Output of a DFT surrogate for real and hypothetical materials (not calculations):

La5Ni6 (Cmmm, No. 65) by ML-r2SCAN => quasi-static Q_LSPR (−ε1/ε2) at 633 nm 0.11
Zr6CrTe2 (P-62m, No. 189) by ML-r2SCAN => interband part of Im ε(ω) at a photon energy of 0.5 eV 61
Na2SnO3 (C2/c, No. 15) by ML-r2SCAN => conduction-band density-of-states effective mass 0.35 m₀
K3La2BiS6 (C2/m, No. 12) by ML-r2SCAN+rVV10 shifted to the HSE06 gap => predicted absorption onset energy minus bandgap 0.179 eV
HfGaAl (P63/mmc, No. 194) by ML-r2SCAN => stiffness coefficient c13 67 GPa
Ho3Ni6Sn2 (Im-3m, No. 229) by ML-r2SCAN => average volume per atom 16.9 A^3/atom
Ge0.71875Si0.28125/GaP heterostructure, strained to GaAs (110) by ML-HSE06 + SOC => predicted Eg(GaP) 1.67 eV
Ni4Zn5As4 (P-43m, No. 215) by ML-r2SCAN => bulk modulus under hydrostatic loading 119 GPa
Ba2Ni8Al2O3Te2 (I4/mmm, No. 139) by ML-r2SCAN+rVV10 => largest atomic magnetic moment 0.331 Bohr magnetons
BaAgAuSe2 (Cmme, No. 67) by ML-r2SCAN+rVV10 => Debye temperature θD from the average phonon frequency 180 K
TaCuC2 (R-3m, No. 166) by ML-r2SCAN => universal anisotropy 2.75
Dy2OF4 (C2/c, No. 15) by ML-r2SCAN+rVV10 => vibrational free energy at 200 K 37.7 meV per atom